Estimates for ideal, clean interfaces

| Formula | Theory | Remark | Interfacial work of separation [J/m^2] |
|---|---|---|---|
| Pt(001) on a Co2Si-structured Ni2Si(100) substrate | estimated r²SCAN+rVV10 | this method has passed no lab check, and failed one on pairs that react | 4.13 |
| Y2C(10-14) [R-3m]/Ag(100) [Fm-3m] junction | estimated r²SCAN+rVV10 | - | 1.79 |
| Pm-3m ScRh3(100) on Pnma BiCuS2(001) | estimated r²SCAN+rVV10 | this method failed a lab check: work of separation | 2.27 |
| P6/mmm YSi2(10-10) on F-43m InP(100) | estimated r²SCAN+rVV10 | this method failed a lab check: work of separation | 1.95 |
| TbHg(100) [Pm-3m]/ZrW2(100) [Fd-3m] junction | estimated r²SCAN+rVV10 | - | 3.74 |
| PtSn(10-11) [P63/mmc]/Mo2N(001) [I41/amd] junction | estimated r²SCAN+rVV10 | - | 2.78 |
| Ti2GaC(0001) [P63/mmc]/ZrB12(110) [Fm-3m] junction | estimated r²SCAN+rVV10 | - | 5.61 |
| Ca2Si(011) [Pnma]/AlSb(110) [F-43m] junction | estimated r²SCAN+rVV10 | - | 1.27 |
| Ge2As2Te5(0001) [P-3m1]/InSe(0001) [P63/mmc] junction | estimated r²SCAN+rVV10 | - | 0.28 |
| W(110) [Im-3m]/LaGa2(10-11) [P6/mmm] junction | estimated r²SCAN+rVV10 | - | 3.2 |
| LiC(101) [Immm]/YF3(101) [Pnma] junction | estimated r²SCAN+rVV10 | - | 0.48 |
| Pd(001) on a Zr-terminated aluminium diboride-structured ZrB2(0001) substrate | estimated r²SCAN+rVV10 | this method has passed no lab check, and failed one on pairs that react | 5.73 |
| ScPd3(111) [Pm-3m]/Ta2B(211) [I4/mcm] junction | estimated r²SCAN+rVV10 | - | 3.98 |
| Pd4S(100) [P-421c]/ZrO2(110) [Fm-3m] junction | estimated r²SCAN+rVV10 | this method failed a lab check: work of separation | 1.63 |
| HfRu(111) [Pm-3m]/TaSi2(10-10) [P6422] junction | estimated r²SCAN+rVV10 | - | 4.75 |
| K2HgO2(001) [I4/mmm]/HfO2(001) [P42/nmc] junction | estimated r²SCAN+rVV10 | - | 0.32 |
| LaRh(001) [Cmcm]/CuI(100) [F-43m] junction | estimated r²SCAN+rVV10 | this method failed a lab check: work of separation | 1.34 |
| PtGe2(110) [Pnnm]/B6P(10-11) [R-3m] junction | estimated r²SCAN+rVV10 | this method failed a lab check: work of separation | 2.71 |
| I4/mcm CuAl2(101) on I4/mmm Hf3Te2(001) | estimated r²SCAN+rVV10 | - | 0.46 |
| P4/mmm FePd(101) on I4/mmm WSi2(110) | estimated r²SCAN+rVV10 | - | 3.84 |
| SmRh(110) [Pm-3m]/Hf2N2S(01-11) [P-3m1] junction | estimated r²SCAN+rVV10 | this method failed a lab check: work of separation | 1.92 |
| Ti5Al2C3(0001) [R-3m]/CaPtO3(010) [Cmcm] junction | estimated r²SCAN+rVV10 | this method failed a lab check: work of separation | 5.81 |
| NbPd3(112) [I4/mmm]/FeRh(111) [Pm-3m] junction | estimated r²SCAN+rVV10 | - | 3.62 |
| Bi2O2Te(103) [I4/mmm]/KCl(110) [Fm-3m] junction | estimated r²SCAN+rVV10 | - | 0.35 |
| P63/mmc AgCoO2(10-10) on Fd-3m ZnGa2O4(100) | estimated r²SCAN+rVV10 | - | 1.12 |
| Ni3S2(10-11) [R32]/SiSe2(110) [Ibam] junction | estimated r²SCAN+rVV10 | this method failed a lab check: work of separation | 0.57 |
| Tl(0001) [P63/mmc]/ThP(100) [Fm-3m] junction | estimated r²SCAN+rVV10 | - | 1 |
| 6H SiC(0001)B/SnS2(0001) [P-3m1] junction | estimated r²SCAN+rVV10 | - | 1.09 |
| P4/nmm PbClF(001) on F-43m InP(110) | estimated r²SCAN+rVV10 | - | 0.41 |
| Hf(0001) [P63/mmc]/Cd(10-10) [P63/mmc] junction | estimated r²SCAN+rVV10 | - | 2.77 |
| TiSb2(110) [I4/mcm]/LaSn3(100) [Pm-3m] junction | estimated r²SCAN+rVV10 | - | 1.73 |
| HfC(100) [Fm-3m]/Y2Si2O7(010) [C2/m] junction | estimated r²SCAN+rVV10 | this method failed a lab check: work of separation | 1.41 |